## VSn7MoPt21N9 in P3m1, (11-20) surface
ML-r2SCAN results
E_surf: 1.28 J/m²